Surrogate-model predictions

At the ML-HSE06 level, the Sr_Hf-F_i pair in polar orthorhombic HfO2 shows a binding energy (positive if they attract) (Fermi level at the host's own trapped hole's level) of 0.47 eV.
According to surrogate HSE06, P on La's site next to interstitial La in hexagonal La2O3 has an association energy for P_La(-2) + La_i(+1) → P_La–La_i(-1) of 2.89 eV.
According to surrogate HSE06, a complex of chlorine replacing a nitrogen atom and sulfur in place of one nitrogen atom in wurtzite AlN has a binding energy, neutral complex from neutral partners of 0.24 eV.
According to ML-estimated HSE06, Ge occupying one Zr site immediately neighbouring the Mn-on-Zr substitution in monoclinic ZrO2 (P21/c) has a binding energy when E_F lies at the host's own trapped hole's level of 0.05 eV.
According to ML-estimated HSE06, Be replacing a W atom paired with a N atom occupying a Se site in 2H-WSe2 has a pair binding energy (Be_W(-1) + N_Se(-1) → Be_W–N_Se(-2)) of -0.24 eV.
At the surrogate HSE06 level, Sn on the C sublattice adjacent to the Cu interstitial in C (Fd-3m) shows a binding energy in the neutral charge state of 0.05 eV.
At the ML-predicted HSE06 level, a single P atom replacing C in the first coordination shell of a single K interstitial in 4H-SiC shows a pair binding energy for a Fermi level at mid-gap of -0.35 eV.
At the ML-HSE06 level, an extra H atom between lattice sites paired with the In_Sc substitutional defect at nearest-neighbour distance in cubic Sc2O3 shows a neutral complex dissociation energy of 0.23 eV.
According to surrogate HSE06, sulfur on the oxygen site paired with an oxygen atom at an interstitial site in bixbyite In2O3 has a binding energy with the Fermi level at the host's own trapped hole's level of 0.35 eV.
According to ML-HSE06, a single Li atom replacing Ga directly beside a single Ni interstitial in zinc-blende GaSb has a binding energy (positive if they attract) (Li_Ga(-2) + Ni_i(0) + h⁺ → Li_Ga–Ni_i(-1)) of 0.48 eV.
According to estimated HSE06, Al on the Zn sublattice as a nearest neighbour of O at a site normally held by S in zinc-blende ZnS has a binding energy for all-neutral constituents of 0.2 eV.
According to ML-HSE06, the C_i-Ga_i pair in beta-Ga2O3 has a complex binding energy for total charge +4 of -0.85 eV.